ML-r2SCAN+rVV10 gives RbYNb6Br18 in P-31c, no. 163 a hole mass of 5.7 m_e.

ML-r²SCAN predicts that SrIrPO6 in C2, no. 5 has a hole mass of 5.3 m_e.

ML-r²SCAN predicts that MnAl7F24 in P-1, no. 2 has a hole mass of 24.1 m_e.

ML-r²SCAN predicts that beta-quartz BeF2 has a hole mass of 8.3 m_e.

ML-r²SCAN predicts that Cd2TeS in P3m1, no. 156 has a hole mass of 0.67 m_e.

ML-r²SCAN predicts that GaDyO3 in C2/m has a hole mass of 2.99 m_e.

ML-r2SCAN+rVV10 predicts that C10H7N3O5Hg in Cc, no. 9 has a hole mass of 9.0 m_e.

ML-r²SCAN gives Sr6BeSi6O18 in P1, no. 1 a hole mass of 6.6 m_e.

ML-r2SCAN+rVV10 predicts that C15H15I3N4O2 in P-1 has a hole mass of 4.7 m_e.

ML-r2SCAN+rVV10 gives Rb2Ag2NpS4 in C2/m a hole mass of 1.46 m_e.

ML-r2SCAN+rVV10 gives SnSiSe4 in P-42c, no. 112 a hole mass of 1.08 m_e.

ML-r2SCAN+U predicts that TiSnF6 in Fm-3m has a hole mass of 0.79 m_e.

ML-r²SCAN predicts that CuTa2O6 in Imm2, no. 44 has a hole mass of 4.7 m_e.

ML-r2SCAN+rVV10 predicts that Na16Li8Bi6S3 in C2/m, no. 12 has a hole mass of 0.59 m_e.

ML-r²SCAN gives CdMn4S5 in I4/m, no. 87 a hole mass of 0.77 m_e.

ML-r²SCAN predicts that Ba6Sc2W3O18 in R3m, no. 160 has a hole mass of 3.9 m_e.